Estimates, from a fitted model

The ML-estimated band gap E_g of Sc$_{2}$Ca$_{0.6}$Mn$_{0.4}$S$_{4}$ is on the order of 2.6 eV. The ML-estimated band gap E_g of Cs$_{2}$Hg$_{6}$Se$_{7}$ is on the order of 1.1 eV.